The ML-estimated modulus of rigidity exhibited by diphosphorus trisulfide (P2S3) is 11.0 GPa.